Machine-learning estimates, not calculations

Q: What does surrogate r²SCAN+rVV10 give for a cubic ScAuSn(110)/monoclinic BiO₂(111̄) junction?
A: The work of separation is 3.19 J/m².